Estimated by a model fitted to DFT

| compound | theory | remark | ideal work of separation (W_sep) [J/m2] |
|---|---|---|---|
| β-W(100) covered by orthorhombic TiSi(210) | ML-r²SCAN+rVV10 | - | 4.94 |
| CrB-type TaB(010) covered by cubic CoSi2(111) | ML-r²SCAN+rVV10 | - | 4.65 |
| C2/m NbTe2(10-1) on Ibam Ba2ZnBi2(010) | ML-r²SCAN+rVV10 | this method failed a lab check: work of separation | 0.57 |
| Imm2 Cu2GeTe3(121) on P6322 Ni3N(10-11) | ML-r²SCAN+rVV10 | - | 2.86 |
| trigonal Tm2O2S(01-11) covered by orthorhombic TiSi(110) | ML-r²SCAN+rVV10 | this method failed a lab check: work of separation | 1.31 |
| hexagonal Ti2InN(0001) covered by hexagonal Tc(10-10) | ML-r²SCAN+rVV10 | - | 5.21 |
| fcc Pb(100) covered by tetragonal Mo5Si3(100) | ML-r²SCAN+rVV10 | - | 2.34 |
| B2 VTc(110) covered by trigonal IrGe4(10-11) | ML-r²SCAN+rVV10 | - | 3.49 |
| bcc K(111) covered by fcc Au(111) | ML-r²SCAN+rVV10 | - | 1.36 |
| I4/mmm NbPd3(101) on Pm-3m LiTl(110) | ML-r²SCAN+rVV10 | - | 2.58 |
| tetragonal TiH2(101) covered by hexagonal LiPd(10-10) | ML-r²SCAN+rVV10 | - | 2.59 |
| Fd-3m YPt2(110) on Pm-3m PrHg(110) | ML-r²SCAN+rVV10 | - | 2.82 |
| Im-3m V(111) on Fm-3m SrF2(111) | ML-r²SCAN+rVV10 | this method failed a lab check: work of separation | 1.59 |
| orthorhombic CaZrO3(001) covered by tetragonal ZnGeAs2(110) | ML-r²SCAN+rVV10 | - | 1.08 |
| cubic FeSi(110) covered by cubic ErNiSb(110) | ML-r²SCAN+rVV10 | - | 3.1 |
| cubic CaSe(100) covered by hcp Er(0001) | ML-r²SCAN+rVV10 | this method failed a lab check: work of separation | 1.02 |
| cubic ScF3(100) covered by cubic CaSe(100) | ML-r²SCAN+rVV10 | - | 0.43 |
| rhombohedral Sr2NI(10-14) covered by hcp Os(0001) | ML-r²SCAN+rVV10 | this method failed a lab check: work of separation | 0.95 |
| cubic BaF2(111) covered by rock-salt MgO(100) | ML-r²SCAN+rVV10 | - | 0.44 |
| cubic YB6(110) covered by NaCl-type ThGe(100) | ML-r²SCAN+rVV10 | - | 2.24 |
| cubic RbHgF3(100) covered by ε-GaSe(0001) | ML-r²SCAN+rVV10 | - | 0.38 |
| cubic NbO(100) covered by orthorhombic LaRh(111) | ML-r²SCAN+rVV10 | - | 2.74 |
| P63/mmc Ti3SiC2(0001) on Pm-3m HfRu(111) | ML-r²SCAN+rVV10 | - | 4.76 |
| F-43m GaSb(100) on P-43n Ag3PO4(100) | ML-r²SCAN+rVV10 | - | 1.33 |